- CrTiO₃ (P3̄1m, No. 162), (101̄0)-oriented surface: ML-r2SCAN direction-averaged surface stress (tensile positive) 0.16 N/m
- Pd(VF₆)₂ (P1̄, No. 2), (012̄)-oriented surface: ML-r²SCAN+rVV10 direction-averaged surface stress (tensile positive) 0.10 N/m
- Ga2SnTe (I-42d), (001) surface: ML-r²SCAN+rVV10 direction-averaged surface stress (tensile positive) 0.46 N/m
- Zr₁₅Zn₃In₂S (P3̄m1, No. 164), (0001)-oriented surface: ML-r2SCAN direction-averaged surface stress (tensile positive) 1.46 N/m
- TmLu₃Ge₈ (R3̄m, No. 166), (0001)-oriented surface: ML-r2SCAN direction-averaged surface stress (tensile positive) 0.64 N/m
- Ag₅(VO₄)Te (P4/nmm, No. 129), (101)-oriented surface: ML-r2SCAN direction-averaged surface stress (tensile positive) 0.14 N/m
- TiPtGa (Pnma, No. 62), (100)-oriented surface: ML-r2SCAN direction-averaged surface stress (tensile positive) -0.24 N/m
- GeN₂ (Pa3̄, No. 205), (110)-oriented surface: ML-r2SCAN direction-averaged surface stress (tensile positive) 0.39 N/m
- Co3Si (I4/mcm), (110) surface: ML-r2SCAN direction-averaged surface stress (tensile positive) 2.21 N/m
- Sc₂RuGa (P4/mmm, No. 123), (101)-oriented surface: ML-r2SCAN direction-averaged surface stress (tensile positive) 1.69 N/m
- half-Heusler MgPtSn, (100)-oriented surface: ML-r2SCAN direction-averaged surface stress (tensile positive) 0.45 N/m
- PtZr2 (Fm-3m), (110) surface: ML-r2SCAN direction-averaged surface stress (tensile positive) 1.86 N/m
- Al₁₅ZnInNi₈ (P6₃/mmc, No. 194), (101̄0)-oriented surface: ML-r2SCAN direction-averaged surface stress (tensile positive) 1.45 N/m
- Cu₂CoWO₆ (C2/m, No. 12), (101̄)-oriented surface: ML-r²SCAN+U direction-averaged surface stress (tensile positive) 0.49 N/m
- Sc₂Fe₃Si (P6₃/mmc, No. 194), (0001)-oriented surface: ML-r2SCAN direction-averaged surface stress (tensile positive) 2.58 N/m
- SrSn₂Sb₂ (R3̄m, No. 166), (0001)-oriented surface: ML-r²SCAN+rVV10 direction-averaged surface stress (tensile positive) 0.31 N/m
- Sr₂CaC₆O₆N₆ (P1̄, No. 2), (110)-oriented surface: ML-r2SCAN direction-averaged surface stress (tensile positive) 0.51 N/m
- YSiF₇ (P2₁/c, No. 14), (102̄)-oriented surface: ML-r2SCAN direction-averaged surface stress (tensile positive) 0.84 N/m
- PtMg₂Te₂Se₂ (C2/m, No. 12), (001)-oriented surface: ML-r²SCAN+rVV10 direction-averaged surface stress (tensile positive) 0.30 N/m
- Mg₃MoN₄ (P1̄, No. 2), (001)-oriented surface: ML-r2SCAN direction-averaged surface stress (tensile positive) 1.09 N/m
- CsTb₂CuSe₄ (Cmcm, No. 63), (110)-oriented surface: ML-r2SCAN direction-averaged surface stress (tensile positive) 0.37 N/m
- BeZn3Te4 (Pmn21), (110) surface: ML-r²SCAN+rVV10 direction-averaged surface stress (tensile positive) 0.19 N/m
- HfFeCu2 (R3m), (01-12) surface: ML-r2SCAN direction-averaged surface stress (tensile positive) 1.64 N/m
- CaRu2Sn2 (I4/mmm), (103) surface: ML-r2SCAN direction-averaged surface stress (tensile positive) 0.76 N/m